Output of a DFT surrogate (not simulated directly).

hexagonal CrSi₂ (101̄0) covered by orthorhombic TcP₃ (100), lattice match 2; ML-r2SCAN+rVV10 with HSE06 band edges; valence offset (film less substrate): -0.26 eV
spinel ZnCr₂O₄ (110) covered by pyrochlore Ca₂Ta₂O₇ (100); ML-r2SCAN+rVV10 with HSE06 band edges; valence offset (film less substrate): 0.50 eV
R-3m B6As(0001) on P63mc GaN(10-10); ML-r2SCAN+rVV10 with HSE06 band edges; valence offset (film less substrate): 0.51 eV
Fm-3m Ba2MgWO6(110) on Pnma YScO3(110); ML-r2SCAN+rVV10 with HSE06 band edges; valence offset (film less substrate): -0.29 eV